Properties predicted by machine learning for materials that may not exist (not calculations):

Calculations on TiNi in contact with Si (001) with ML-r2SCAN with HSE06 band edges (remark: this method failed a lab check) yield an electron Schottky barrier of 0.35 eV.

With ML-r2SCAN+rVV10, we obtain for Nb2CS2/1L WSi2N4 an unrelaxed work of separation W_sep of 0.34 J/m2.

With ML-r²SCAN, we obtain for the (0001) surface of CuCoO2 (space group R-3m, #166) a VBM depth below vacuum of 4.61 eV.

With ML-r2SCAN+rVV10, we obtain for NaAgBiCl5 (space group C2/c, #15) an effective mass of holes of 2.88 mₑ.

With ML-r²SCAN, we obtain for a neutral O vacancy in Ag4BiIn3(SeO4)8 (space group C2/m) (O-rich) a defect formation enthalpy ΔH_f of 0.74 eV.

Calculations on AgCuGa2O4 (space group P-6m2, #187) (temp. 300 K) with ML-r²SCAN yield an isotopically pure lattice thermal conductivity of 23.0 W/(m K).

With ML-r²SCAN, we obtain for In5Au6Bi (space group Immm, #71) a predicted VBM–CBM gap of 0.00 eV.

With ML-PBEsol, we obtain for NiCoPdS4 (space group Imma, #74) an incompressibility of 129 GPa.

With ML-r2SCAN with hybrid band edges, we obtain for an a-Sr0.7Ho0.3O1.15/Ge stack (remark: a learned potential made the glass; this method failed a lab check; 4f levels left out) an electron barrier from Ge into Sr0.7Ho0.3O1.15 of 2.01 eV.

With an ML model of a dielectric-dependent hybrid+SOC, we obtain for the β-Ga1.5In0.5O3/β-Ga2O3 heterojunction on a (−201) β-Al0.5Ga1.5O3 substrate (remark: this method failed a lab check) a hole barrier from β-In0.5Ga1.5O3 into β-Ga2O3 of 0.35 eV.

With ML-r²SCAN, we obtain for SrZnCu2Sn2Rh5 (space group P-3m1) an incompressibility of 126 GPa.

Calculations on the (102) surface of Ba3SrSc2Nb2O12 (space group P42/mcm) with ML-r²SCAN yield a surface energy of 1.29 J/m2.